Surrogate-model predictions for real and hypothetical materials (not simulated directly)

crystal & functional & remark & CBO (Ti$_{0.8}$Si$_{0.2}$O$_{1.45}$N$_{0.36}$ minus GaN) [eV] \\
\hline
film of Ti$_{0.8}$Si$_{0.2}$O$_{1.45}$N$_{0.36}$ on GaN & ML-r2SCAN with hybrid band edges & a learned potential made the glass; this method failed a lab check & 0.63 \\